Estimated by a model fitted to DFT

zinc-blende boron arsenide (F-43m, no. 216), migration of the molybdenum interstitial, q=+1 | surrogate r²SCAN | migration barrier: 1.75 eV
CdTe (F-43m), Mn migration by the interstitial mechanism, zinc-blende, charge +3 | ML-estimated r²SCAN | migration barrier: 0.8 eV
zinc telluride, diffusion of the La_Zn-V_Zn complex, q=-1 | ML-r²SCAN | migration barrier: 1.63 eV
4H-silicon carbide (P63mc, no. 186), diffusion of the As_Si-V_Si complex, q=-1 | surrogate r²SCAN | migration barrier: 3.96 eV
zinc-blende ZnS (F-43m, no. 216), migration of the tungsten interstitial, q=+4 | ML-predicted HSE | migration barrier: 1.64 eV
zircon-type hafnium silicate (I41/amd, no. 141), migration of the silver interstitial, q=+2 | ML-r²SCAN | migration barrier: 0.29 eV
Si2N2O (Cmc21), Cu migration by the interstitial mechanism, orthorhombic, charge +2 | ML-estimated HSE | migration barrier: 0.37 eV
rock-salt zirconium nitride (Fm-3m, no. 225), diffusion of the Nb_Zr-V_Zr complex | estimated r²SCAN | migration barrier: 4.09 eV
β-silicon nitride (P63/m, no. 176), migration of the hafnium interstitial, q=0 | surrogate HSE | migration barrier: 0.67 eV
Al2O3 (C2/m), Cu migration by the interstitial mechanism, θ-phase, charge +2 | estimated r²SCAN | migration barrier: 0.49 eV
HfO2 (P21/c), Pd migration by the interstitial mechanism, monoclinic, charge +4 | ML-predicted HSE | migration barrier: 3.59 eV
hexagonal lanthanum oxide (P-3m1, no. 164), migration of the cadmium interstitial, q=0 | ML-r²SCAN | migration barrier: 0.76 eV
rutile tin dioxide (P42/mnm, no. 136), migration of the silicon interstitial, q=0 | ML-r²SCAN | migration barrier: 0.96 eV
diamond-cubic carbon (Fd-3m, no. 227), migration of the bismuth interstitial, q=+1 | ML-predicted r²SCAN | migration barrier: 5.8 eV
rhombohedral lanthanum aluminate (R-3c, no. 167), migration of the palladium interstitial, q=+4 | estimated r²SCAN | migration barrier: 2.63 eV
wurtzite beryllium oxide (P63mc, no. 186), migration of the zirconium interstitial, q=+2 | estimated r²SCAN | migration barrier: 1.73 eV